## Ti₃Ni deposited on ZrO₂
ML-r2SCAN results
remark: a learned potential made the glass; this method failed a lab check
metal gate effective work function: 3.75 eV